Machine-learning estimates, not calculations

We ran surrogate HSE06 on a Te vacancy paired with a Zn vacancy in ZnTe and found that its binding energy (positive if they attract) (Fermi level at mid-gap) is 1.6 eV.

When a La substitutional on Hf paired with Cu in an interstitial position in zircon-type HfSiO4 is calculated with estimated HSE06, the binding energy (positive if they attract) (La_Hf(-1) + Cu_i(+2) → La_Hf–Cu_i(+1)) is 1.02 eV.

We ran surrogate HSE06 on a S substitutional on O paired with a Sr substitutional on Ge in quartz-type GeO2 and found that its binding energy (positive if they attract) (S_O(0) + Sr_Ge(-2) → S_O–Sr_Ge(-2)) is 0.59 eV.

We ran ML-predicted HSE06 on a Be substitutional on Hf paired with a Sr substitutional on Hf in monoclinic HfO2 (P21/c, monoclinic) and found that its binding energy (positive if they attract) (Fermi level at mid-gap) is -0.15 eV.

When a C substitutional on Zn paired with a Ni substitutional on Zn in ZnO is calculated with ML-estimated HSE06, the binding energy (positive if they attract) (between neutral defects) is 0.52 eV.

We ran surrogate HSE06 on a Ba substitutional on Al paired with a Si substitutional on Al in sapphire (Al2O3) and found that its binding energy (positive if they attract) (between neutral defects) is 6.9 eV.

We ran ML-estimated HSE06 on antisite N on the B sublattice paired with Cr in an interstitial position in h-BN (P63/mmc, hexagonal) and found that its binding energy (positive if they attract) (N_B(0) + Cr_i(0) → N_B–Cr_i(0)) is 3.71 eV.

When a N substitutional on O paired with K in an interstitial position in A-type La2O3 is calculated with ML-estimated HSE06, the binding energy (positive if they attract) (N_O(+2) + K_i(+1) → N_O–K_i(+3)) is -0.15 eV.

When Be in an interstitial position paired with F in an interstitial position in rutile TiO2 is calculated with estimated HSE06, the binding energy (positive if they attract) (between neutral defects) is 2.95 eV.

We ran estimated HSE06 on a Cd substitutional on Be paired with a Nb substitutional on Be in wurtzite BeO and found that its binding energy (positive if they attract) (Cd_Be(0) + Nb_Be(+3) → Cd_Be–Nb_Be(+3)) is -0.01 eV.

When Cr in an interstitial position paired with the N self-interstitial in GaN is calculated with ML-estimated HSE06, the binding energy (positive if they attract) (Cr_i(+1) + N_i(-1) → Cr_i–N_i(0)) is 2.02 eV.

We ran estimated HSE06 on a B substitutional on In paired with a Sn substitutional on In in InP and found that its binding energy (positive if they attract) (B_In(0) + Sn_In(+1) → B_In–Sn_In(+1)) is -0.03 eV.

We ran ML-predicted HSE06 on Cu in an interstitial position paired with F in an interstitial position in β-Ga2O3 and found that its binding energy (positive if they attract) (Cu_i(+2) + F_i(-1) → Cu_i–F_i(+1)) is 1.14 eV.

We ran estimated HSE06 on a P substitutional on S paired with a S vacancy in zinc-blende ZnS (F-43m, cubic) and found that its binding energy (positive if they attract) (P_S(-1) + v_S(0) → P_S–v_S(-1)) is 0.29 eV.

We ran surrogate HSE06 on a La substitutional on Al paired with a Na substitutional on Al in AlAs and found that its binding energy (positive if they attract) (La_Al(0) + Na_Al(0) → La_Al–Na_Al(0)) is 0.27 eV.

We ran estimated HSE06 on C on Si's site next to Sr on Si's site in α-quartz SiO2 (P3221) and found that its binding energy (positive if they attract) (C_Si(0) + Sr_Si(-2) → C_Si–Sr_Si(-2)) is 1.33 eV.